Estimates, from a fitted model

Columns: ML-estimated bandgap [eV]; ML-estimated Debye temperature Θ_D [K]
Cs₆In₂₁S₃₄Ru is 2.34 205
Cd₀.₇Na₀.₃AlO₃ is 3.90 469
NaNbGe₀.₉₅Pb₀.₀₅O₅ is 3.65 435
CH6BO0.12F3.88N3 is 6.25 304
MgZnSi₂P₄ is 2.17 456
Ba₄In₅CuSe₁₂ is 1.70 195
ZnPd2O3 is 1.16 347
Cs4Si3BiS7 is 2.31 157
CsBrCl2O2 is 3.37 124
Rb2PtS3 is 1.70 179
Li₃Ca₀.₉₉Sr₀.₀₁MnN₃ is 1.19 576
K₀.₁₁H₀.₁₅Mn₀.₉₇Zn₀.₀₃O₂.₀₅ is 1.34 451
Li0.98Na0.02ScGeO4 is 5.66 577
P63mc BaYbSi4N7 is 3.54 631
IrSbS₄ is 1.38 246
Sn0.2Ge0.8Se is 1.01 207
LiSb is 0.57 217
Zn₀.₀₂Cd₀.₉₈Te is 1.51 161
Fe₂HgSnTe₄ is 0.46 163
As₀.₈Te₀.₂S₃ is 2.06 195
Pnma K0.92Na0.08CdP3O9 is 5.99 391
ZnS0.94Te0.06 is 3.34 332
Ga₀.₉Al₀.₁TaO₄ is 4.64 508
Mn5Pb0.3Se0.7S6Br24 is 2.56 134